| Compound | Symmetry | Method | Remark | Result |
|---|---|---|---|---|
| Na₄SBr₂ | No. 141 | ML-GW (G0W0 from r2SCAN) | - | estimated band gap Eg 5.04 eV |
| Pt₃Ta/amorphous SiO₂ stack | - | ML-DFT (r2SCAN) | a learned potential made the glass; this method failed a lab check | Φm,eff 4.69 eV |
| BaSnO₃/La₀.₅Bi₀.₅ScO₃ on a (001) LaLuO₃ substrate | - | an ML model of a dielectric-dependent hybrid+SOC | this method failed a lab check | conduction band offset (La₀.₅Bi₀.₅ScO₃ relative to BaSnO₃) 2.05 eV |
| ZnPbCI₂N₄ | No. 4 | ML-r2SCAN+rVV10 | - | effective hole mass 1.50 m0 |
| ScZr₂Co₂ | No. 127 | ML-DFT (r2SCAN) | - | bulk modulus B0 110 GPa |
| Ti₃CoSi₂C | No. 227 | ML-r2SCAN, quasi-harmonic to first order | - | r²SCAN orientation-averaged coefficient of linear thermal expansion at 300 K 7.3 ppm/K |
| PbMnIrO6 | P-31c | ML-r2SCAN+U | - | estimated band gap Eg 0.05 eV |
| amorphous In74Sn16Al10 oxide | - | ML-r2SCAN+rVV10 | a learned potential made the glass | E-modulus 114 GPa |
| a-Sc₂O₃-ZrO₂ (49.6 mol% ZrO₂, balance Sc₂O₃) | - | ML-r2SCAN+rVV10 | a learned potential made the glass | volumetric mass density 4.49 g cm⁻³ |
| YRh₂ contact to Si(100) | - | ML-DFT (r2SCAN) | - | interfacial energy γ -0.69 J m⁻² |
| Nb(110) on top of HfN(110) (rock salt type) | - | ML-r2SCAN+rVV10 | this method failed a lab check | work of separation 4.00 J m⁻² |
| CaIrGe2 | Immm | ML-r2SCAN, quasi-harmonic to first order | - | r²SCAN orientation-averaged coefficient of linear thermal expansion at 300 K 10.9 ppm/K |
| amorphous In44W44Ge6Ga6 oxide | - | ML-r2SCAN+rVV10 | a learned potential made the glass | formation energy per atom -2.06 eV/atom |
| SrRu/amorphous ZrO₂ stack | - | ML-DFT (r2SCAN) | a learned potential made the glass; this method failed a lab check | Φm,eff 3.56 eV |
| a-Si₀.₇₇B₀.₂₃OxNy (N/(N+O) = 0.62) | - | ML-r2SCAN+rVV10 | a learned potential made the glass | formation energy per atom -1.63 eV/atom |
| Cu₅S₈ | No. 216 | ML-DFT (r2SCAN) | - | estimated band gap Eg 0.00 eV |